# ML estimates for known or invented materials

Q: What does ML-r²SCAN+rVV10 with HSE06 band edges give for the NiAl(110)/TiO2(110) (rutile type) interface?
A: The barrier height ΦBn is 0.35 eV.

Q: What does ML-r²SCAN with HSE06 band edges give for a film of Mg2Y on CdTe(001) (remark: this method failed a lab check)?
A: The barrier height ΦBn is 0.05 eV.

Task: estimate the ML-r²SCAN+rVV10 result for the tetragonal CuAgI2 (103) surface [#122].
Answer: specific surface energy 0.26 J/m^2

Q: What does ML-r²SCAN+rVV10 give for trigonal NaVBiCl6 [#163]?
A: The predicted band gap is 1.94 eV.

Q: What does ML-r²SCAN give for monoclinic Sr3Sc2P4 [#15] (at 300 kelvin)?
A: The phonon thermal conductivity of the isotopically pure crystal is 2.08 W/(m·K).

Task: estimate the ML-r²SCAN result for B2Mg [Fd-3m].
Answer: formation energy -0.08 eV atom⁻¹

Task: estimate the ML-r²SCAN result for the Rh(Cu) alloy at 750 K.
Answer: free energy of solute segregation to grain boundaries -0.24 eV

Q: What does ML-r²SCAN+rVV10 give for monoclinic Li2W5S12 [#3]?
A: The average electron effective mass is 1.46 m₀.